Estimates, from a fitted model

Columns: ML-estimated band gap energy [electron volts]; ML-estimated enthalpy of formation from the elements [eV atom⁻¹]; ML-estimated thermal conductivity λ [W m⁻¹ K⁻¹]; ML-estimated bulk modulus B [GPa]; ML-estimated thermal expansion coefficient α [10⁻⁶/K]
ClCu7PTe5 | 1.10 -0.18 0.91 51 16.0
CsSmHgTe3 | 1.69 -1.13 0.51 20.9 21.5
Sr2Cu2HfSe5 | 1.34 -1.43 0.81 51 14.1
K3MoClS4 | 2.64 -1.30 1.09 16.4 33.7
Cs4MnP2S8 (P-1) | 2.91 -1.15 0.77 18.3 26.1
Li0.99Cu0.01Cl (Fm-3m) | 7.96 -2.11 3.43 34.3 44.8
PS2 | 3.14 -0.31 4.19 13.0 21.6
Sm0.96Pr0.04NiO3 | 0.30 -2.50 2.65 175 12.2